compound, space group, case, functional, remark, result
"amorphous tin zinc gallium oxide (Zn/(Sn+Zn+Ga) = 0.33, Ga/(Sn+Zn+Ga) = 0.31)", -, -, ML-r²SCAN+rVV10, a learned potential made the glass, modulus of elasticity 116 GPa
"amorphous Te-Ge-Sb-Si-Se (14 at.% Ge, 14 at.% Sb, 12 at.% Si and 4 at.% Se, balance Te)", -, -, ML-r²SCAN+D3, a learned potential made the glass, estimated electronic gap not counting tail states 1.14 eV
orthorhombic La3IrSn, Cmmm, -, ML-r2SCAN, -, ΔE_f -0.77 eV atom⁻¹
cubic GdPb3, Pm-3m, (111) face, ML-RPBE, -, DFT-RPBE OH adsorption energy -0.83 eV
InP/In0.8125Ga0.1875As0.375Sb0.625 heterojunction grown on InAs(001), -, -, ML-HSE06 + spin-orbit coupling, this method failed a lab check, ΔE_c (In0.8125Ga0.1875As0.375Sb0.625 relative to InP) -0.08 eV
Ti3Ir on a SiGe(001) substrate, -, -, ML-r²SCAN with HSE06 band edges, this method failed a lab check, n-type SBH 0.48 eV
orthorhombic Co2Ir, Cmcm, -, ML-r2SCAN, -, ħω_p 5.02 eV
"amorphous Fe-B-W (33 at.% B and 6 at.% W, balance Fe)", -, -, ML-r2SCAN, a learned potential made the glass, formation energy E_f 0.00 eV atom⁻¹
"amorphous SiLaAlON (25.4 at.% Si, 8.6 at.% La, 1.8 at.% Al, 59.7 at.% O and 4.5 at.% N)", -, -, ML-HSE06, a learned potential made the glass, estimated electronic band gap taking tail states into account 5.08 eV
monoclinic Ba2CaSrFe2F14, C2/c, -, ML-r²SCAN+U, -, bulk modulus B_0 61 GPa
tetragonal TcAu2Tl5, I4/mcm, "interstitial gold (Au_i) diffusion, path: the easiest", ML-r²SCAN on a learned potential's paths, -, diffusion energy barrier 0.31 eV
amorphous aluminum magnesium silicon oxide (Al0.76Mg0.19Si0.05O1.43), -, -, ML-HSE06, a learned potential made the glass, estimated electronic band gap taking tail states into account 5.06 eV
amorphous GaSbSe (atomic ratio Ga:Sb:Se = 10:10:80), -, -, ML-r²SCAN+rVV10, a learned potential made the glass, modulus of elasticity 17.2 GPa
monoclinic LaTa4AsO14, C2/c, -, ML-GW (G₀W₀@r²SCAN), -, estimated bandgap 4.88 eV
"amorphous Se-Ge-Te-Sb (10 at.% Ge, 10 at.% Te and 5 at.% Sb, balance Se)", -, -, ML-r²SCAN+D3, a learned potential made the glass, estimated electronic gap not counting tail states 1.40 eV
BaZrO3/SrZr0.75Sn0.25O3 heterojunction grown on KTaO3(001), -, -, an ML model of a dielectric-dependent hybrid + spin-orbit coupling, this method failed a lab check, ΔE_v (BaZrO3 relative to SrZr0.75Sn0.25O3) 0.21 eV